| crystal | space group | case | method | remark | result |
|---|---|---|---|---|---|
| amorphous Te₅₁Sb₂₃Si₁₄S₁₂ | - | - | ML-HSE06 | a learned potential made the glass | predicted bandgap energy with band tails omitted 1.68 eV |
| C16H15ClN4O2 | P-1 | - | ML-r2SCAN+rVV10 | - | formation enthalpy -0.10 eV atom⁻¹ |
| AgZr₂ | #12 | (20-1) face | ML-r2SCAN | - | work function Φ 3.95 eV |
| Hf₃Li₂MnO₈ | #159 | - | ML-HSE06, on the structure from r2SCAN+U | - | optical dielectric constant 3.62 |
| Co₇NbP₂₄ | #148 | - | ML-r2SCAN | - | plasma frequency 1.27 eV |
| CaZrO₃–Sr₀.₅Pb₀.₅TiO₃ heterointerface on a (001) Sr₀.₅Pb₀.₅HfO₃ substrate | - | - | an ML model of a dielectric-dependent hybrid + SOC | this method failed a lab check | valence-band edge of CaZrO₃ above that of Sr₀.₅Pb₀.₅TiO₃ -1.36 eV |
| NaMn3CoO8 | P-1 | (1-10) surface | ML-r2SCAN | - | ionization potential 5.48 eV |
| TbInSiO5 | Pbca | - | ML-r2SCAN | - | effective hole mass 6.4 mₑ |